All values below are estimates from a machine-learned model of what the named method would give, not calculations or measurements. Some random noise has been added.

In the surrogate HSE06 description of the Ru–In complex (Ru_Ga–In_Ga) in gallium(III) nitride, the binding energy of the complex (positive = bound) for neutral defects is 0.9 eV.
For an interstitial vanadium atom adjacent to a Ba dopant on an In site in InP, the binding energy (positive if they attract) (between neutral defects) expected from surrogate HSE06 is about 1.9 eV.
For a system consisting of the F-Fe pair (F_i–Fe_i) in hafnon (HfO4Si), the surrogate HSE06 complex binding energy (neutral pair from neutral constituents, isolated defects minus complex) is about 5.4 eV.
For reference, the surrogate HSE06 Eb (positive = bound) for neutral defects for Mn in an interstitial position paired with Sc in an interstitial position (Mn_i–Sc_i) in zincblende cadmium telluride (No. 216) is 2.2 eV.
For a Moᵢ-Moᵢ pair in h-BN (P6₃/mmc, No. 194), surrogate HSE06 gives the binding energy (positive if they attract) (between neutral defects) as about 1.87 eV.
As for the lithium interstitial adjacent to the zinc interstitial in A-La2O3, the binding energy (positive if they attract) (between neutral defects) with surrogate HSE06 comes out at 1.2 eV.
In surrogate HSE06, the association energy (neutral pair from neutral constituents, positive = bound) associated with the Ag_Si-Znᵢ complex in 4H-carborundum is 3.9 eV.
As for interstitial Pt next to interstitial Ti in 3C-SiC (F-43m), the E_bind for neutral defects (positive if bound) with surrogate HSE06 comes out at 2.4 eV.
We report the surrogate HSE06 pair binding energy (isolated defects minus complex) for neutral pair from neutral constituents for interstitial Li next to interstitial Pd in anatase TiO2 (I41/amd) as 0.9 eV.
For the vacancy-Ni pair (Va_Mg–Ni_Mg) in rock salt MgO, the binding energy (positive if bound) for neutral pair from neutral constituents expected from surrogate HSE06 is 3.5 eV.
When the P_S-Ru_Zn associate in zinc-blende ZnS (F-43m) is treated with surrogate HSE06, the binding energy (positive if they attract) (between neutral defects) is 3.5 eV.
In surrogate HSE06, the binding energy of the complex (positive if bound) for neutral defects associated with a substitutional Ba impurity at the Ga site complexed with a substitutional Cl impurity at the As site (Ba<sub>Ga</sub>–Cl<sub>As</sub>) in GaAs is about 2.40 eV.
Surrogate HSE06 puts the binding energy (positive if they attract) (between neutral defects) for a Sc(Ga)-Feᵢ pair in gallium antimonide at 2.2 eV.
With exchange and correlation described by surrogate HSE06, the binding energy Eb for neutral defects (> 0 is attractive) for the Ba–Na complex (Ba_Sn–Na_i) in rutile tin dioxide is 3.31 eV.
The predicted pair binding energy for a pair of adjacent defects in MoTe2 monolayer comprising an extra boron atom on the monolayer and an added sodium atom on top of the layer (remark: all defects neutral), using surrogate HSE06, is 1.6 eV.
Going by surrogate HSE06, the pair binding energy for neutral pair from neutral constituents (energy released on pairing) for Be on Mo's site next to interstitial F in 2H-MoS2 (P63/mmc) should be 1.3 eV.
